Q: What does ML-r2SCAN+rVV10 give for orthorhombic RaSbO2At in Cmcm, orthorhombic?
A: The hole mass is 1.79 m_e.

Task: estimate the ML-DFT-r2SCAN result for Y2ScNi2 in C2/m.
Answer: estimated band gap 0.00 eV

Q: What does ML-r2SCAN+rVV10 give for rhombohedral MnB2O4 in R-3m, rhombohedral?
A: The estimated band gap is 3.03 eV.

Task: estimate the ML-r2SCAN+rVV10 with HSE06 band edges result for tetragonal Nd2O2Te(103) grown on antifluorite K2Te(110) (remark: 4f levels left out).
Answer: valence offset (film less substrate) 0.74 eV

Q: What does ML-DFT-r2SCAN give for amorphous HfO2 covered by CdRh (remark: a learned potential made the glass)?
A: The unrelaxed work of separation is 0.85 J/m².

Q: What does ML-DFT-r2SCAN give for a (2 0 -1)-oriented monoclinic Ba3Th3NpMoO14 surface in C2/c, monoclinic?
A: The ionization energy is 3.62 eV.

Q: What does ML-DFT-HSE06 give for interstitial Ru in monoclinic ordered Hf0.5Ti0.5O2 in P2/c, monoclinic (remark: further charges may be stable)?
A: The transition level above valence band (+1/0) is 3.41 eV.

Q: What does ML-DFT-r2SCAN give for a neutral Y vacancy in ScYO3 in Pnma (Y-rich)?
A: The defect formation energy is 13.54 eV.

Q: What does ML-r2SCAN+rVV10 give for a neutral V vacancy in VSb in P4/nmm (V-rich)?
A: The defect formation energy is 1.33 eV.

Task: estimate the ML-HSE06 with spin–orbit coupling result for the InAlP (In fraction 0.375)–GaAsSb (Sb fraction 0.5625) heterointerface (substrate: GaSb(110)) (remark: this method failed a lab check).
Answer: electron barrier from the first layer into the second -0.13 eV

Task: estimate the ML-r2SCAN+rVV10 with HSE06 band edges result for Sn on the Bi site in orthorhombic BiPS4 in Ibca, orthorhombic (remark: further charges may be stable).
Answer: transition level above valence band (0/-1) 1.18 eV

Task: estimate the ML-DFT-r2SCAN result for a dilute Zn solute in Os in Fm-3m.
Answer: heat of solution from its element 0.85 eV

Task: estimate the ML-DFT-r2SCAN result for ZnSnO2F2 in Pmma.
Answer: mean electron mass 0.32 m_e

Task: estimate the ML-DFT-r2SCAN result for amorphous Al2O3 covered by MoSc (remark: a learned potential made the glass; this method failed a lab check).
Answer: effective work function 3.46 eV

Task: estimate the ML-r2SCAN+rVV10 with HSE06 band edges result for Sr on Ag's site in BaAgTeF in P4/nmm (remark: further charges may be stable).
Answer: transition level above valence band (0/-1) 2.34 eV

Task: estimate the ML-DFT-HSE06 result for triclinic Na4Zr2H12S3O9 in P-1, triclinic.
Answer: electronic permittivity 2.85

Task: estimate the ML-DFT-r2SCAN result for the (1 1 -1) surface plane of monoclinic MgBiO(VO4) in C2/m, monoclinic (from the bulk band edges).
Answer: ionization energy 6.18 eV

Task: estimate the ML-r2SCAN+rVV10 with HSE06 band edges result for Cmcm TiSi2(021) on Cmc21 Ge2ON2(110) (remark: this method failed a lab check).
Answer: electron barrier 1.19 eV

Q: What does ML-DFT-r2SCAN give for a-Ge–Ta–O (31 at.% Ge, 2 at.% Ta and 67 at.% O) (remark: a learned potential made the glass)?
A: The estimated gap with tail states is 3.85 eV.

Q: What does ML-r2SCAN+rVV10 give for Ta4In6Pd3Pt2Se24 in I4/mmm?
A: The energy of formation is -0.60 eV/atom.

Task: estimate the ML-DFT-r2SCAN result for In2Pd2O7 pyrochlore (at 300 K).
Answer: isotopically pure lattice thermal conductivity 10.4 W/(m K)

Task: estimate the ML-DFT-r2SCAN result for monoclinic Cd4OsRuO12 in C2/m, monoclinic.
Answer: mean linear thermal expansion at 300 K 7.8 ppm/K

Task: estimate the ML-r2SCAN+U result for monoclinic KAl2WF8 in C2/m, monoclinic.
Answer: hole mass 8.7 m_e

Q: What does ML-r2SCAN with hybrid band edges give for amorphous InO1.29N0.14/1L-MoTe2 (remark: a learned potential made the glass; this method failed a lab check)?
A: The electron barrier is -1.17 eV.

Q: What does ML-r2SCAN+U give for orthorhombic Mn6O11F in Amm2, orthorhombic?
A: The energy of formation is -1.91 eV/atom.

Q: What does ML-HSE06 with spin–orbit coupling give for In0.5Ga0.5Sb/In0.75Ga0.25Sb on In0.5625Al0.4375Sb(001) (remark: this method failed a lab check)?
A: The electron barrier from the first layer into the second is -0.02 eV.

Task: estimate the ML-DFT-r2SCAN result for a (1 1 2)-oriented tetragonal La5MgSi2 surface in I4/mcm, tetragonal.
Answer: work function 2.66 eV

Q: What does ML-r2SCAN with HSE06 band edges give for Nb4N5 on Si(111) (remark: this method failed a lab check)?
A: The electron barrier is 0.51 eV.

Task: estimate the ML-DFT-HSE06 result for ZnGeF6 in Fm-3m.
Answer: electronic permittivity 2.04

Q: What does ML-DFT-r2SCAN give for TaC on AlGaN2(10-10)?
A: The interface energy is 1.51 J/m².

Q: What does ML-r2SCAN+rVV10 with HSE06 band edges give for trirutile MgSb2O6(100) grown on cubic CdS(110)?
A: The valence offset (film less substrate) is -1.87 eV.

Q: What does an ML model of a learned potential give for a-Si–Ta–Y–O (24.2 at.% Si, 6.2 at.% Ta, 2.3 at.% Y and 67.3 at.% O)?
A: The density is 3.31 g/cm³.